Surrogate-model predictions

| Formula | Theory | Remark | Interfacial work of separation [J/m2] |
|---|---|---|---|
| N-terminated ditantalum nitride (0001) with a ruthenium aluminide (110) overlayer | ML-r2SCAN+rVV10 | this method has passed no lab check, and failed one on pairs that react | 2.9 |
| LaZn (100) (Pm-3m) on top of TiIr3 (110) (Pm-3m) | ML-r2SCAN+rVV10 | - | 4.4 |
| nickel disilicide (111) (Fm-3m) on top of yttrium disilicide (001) (I4_1/amd) | ML-r2SCAN+rVV10 | - | 1.6 |
| ceria (111) (Fm-3m) on top of silver thioarsenate (010) (Pmn2_1) | ML-r2SCAN+rVV10 | - | 0.6 |
| gallium nitride (11−20) with a hafnium (0001) overlayer | ML-r2SCAN+rVV10 | this method failed its lab check | 3.3 |
| I4/mmm MoSi2(110) on Fd-3m LaRh2(111) | ML-r2SCAN+rVV10 | - | 3.1 |
| sodium chloride (001) with a potassium (110) overlayer | ML-r2SCAN+rVV10 | this method failed a lab check: a work of adhesion's change between two substrates | 0.2 |
| cobalt digermanide (111) (Cmce) on top of zirconium ditelluride (0001) (P-3m1) | ML-r2SCAN+rVV10 | - | 0.5 |
| Fm-3m ScB12(100) on I4/mcm Cr5B3(001) | ML-r2SCAN+rVV10 | - | 6.2 |
| YAg (111) (Pm-3m) on top of yttrium diboride (10-11) (P6/mmm) | ML-r2SCAN+rVV10 | - | 2.2 |
| Ti2AlN (10-10) (P6_3/mmc) on top of zirconia (110) (P2_1/c) | ML-r2SCAN+rVV10 | this method failed a lab check: work of separation | 1.2 |
| Fd-3m YPt2(111) on I4/mmm Sr2TiO4(001) | ML-r2SCAN+rVV10 | this method failed a lab check: work of separation | 1.5 |
| NbIr3 (100) (Pm-3m) on top of LaMg (100) (Pm-3m) | ML-r2SCAN+rVV10 | - | 4.3 |
| lanthanum yttrium oxide (100) (Pnma) on top of calcium hydride chloride (001) (P4/nmm) | ML-r2SCAN+rVV10 | - | 0.4 |
| NiSi3P4 (100) (I-42m) on top of potassium iodide (100) (Fm-3m) | ML-r2SCAN+rVV10 | - | 0.3 |
| NdCd (110) (Pm-3m) on top of TiRu (111) (Pm-3m) | ML-r2SCAN+rVV10 | - | 3.4 |
| Fm-3m Au(111) on Fm-3m Na2Te(110) | ML-r2SCAN+rVV10 | this method failed a lab check: work of separation | 0.9 |
| platinum monogermanide (001) (Pnma) on top of tantalum nitride (10-10) (P-62m) | ML-r2SCAN+rVV10 | - | 2.9 |
| titanium (0001) (P6_3/mmc) on top of V6C5 (0001) (P3_112) | ML-r2SCAN+rVV10 | - | 6.5 |
| ScAl3C3 (0001) (P6_3/mmc) on top of gallium nitride (11-20) (P6_3mc) | ML-r2SCAN+rVV10 | - | 2.1 |
| lanthanum monotelluride (100) (Fm-3m) on top of tantalum nitride (100) (Fm-3m) | ML-r2SCAN+rVV10 | - | 1.2 |
| ScNi2 (100) (Fd-3m) on top of ruthenium diantimonide (101) (Pnnm) | ML-r2SCAN+rVV10 | this method failed a lab check: work of separation | 3.2 |
| Pd7Se2 (10-1) (P2_1/c) on top of tungsten carbide (10-10) (P-6m2) | ML-r2SCAN+rVV10 | - | 2.7 |
| Fddd TiGe2(111) on I-42d AgAlTe2(101) | ML-r2SCAN+rVV10 | this method failed a lab check: work of separation | 0.8 |